Estimates for ideal, clean interfaces

surrogate r2SCAN+rVV10 predicts that C2/m TiO(001) on Im-3m V(110) has an ideal work of separation of 3.63 J/m2. surrogate r2SCAN+rVV10 predicts that Ni(001) on a LaPO$_{4}$(001) (monazite structure) substrate (remark: this method failed a lab check: a work of adhesion's change between two substrates) has an ideal work of separation of 1.14 J/m2. surrogate r2SCAN+rVV10 gives P-6m2 MoC(10-10) on F-43m ZnTe(111)B (remark: this method failed a lab check: work of separation) an ideal work of separation of 0.78 J/m2. surrogate r2SCAN+rVV10 gives Cr(100)/PtTe(0001) an ideal work of separation of 1.76 J/m2.